Predictions of a model fitted to DFT for materials that may not exist:

With ML-r²SCAN, we obtain for amorphous Fe50B18Zr18Mo14 (remark: a learned potential made the glass; the modulus is about 15% above a fully relaxed glass's) a Young's modulus of 139 GPa. With ML-r2SCAN+rVV10, we obtain for amorphous 61HfO2-33ZrO2-6MgO (mol%) (remark: a learned potential made the glass) a Young's modulus of 145 GPa. Calculations on amorphous Zr79H11Si5N5 (2.733 g/cm3) with ML-r2SCAN+rVV10 (remark: a learned potential made the glass) yield a Young's modulus of 113 GPa. Calculations on amorphous Sr41Si35Se24 with ML-r2SCAN+rVV10 (remark: a learned potential made the glass) yield a Young's modulus of 39.7 GPa.